# Machine-learning estimates (not simulated directly)

According to ML-DFT (r2SCAN), Y₂Sc₂AsP₃ (Cmmm) has a product of electrical resistivity ρ and carrier mean free path λ of 78 ×10⁻¹⁶ Ω m².
At the ML-DFT (r2SCAN) level, AuAl₄Ga (I4₁/amd) shows a r.m.s. Fermi speed of 8.4 ×10⁵ m/s.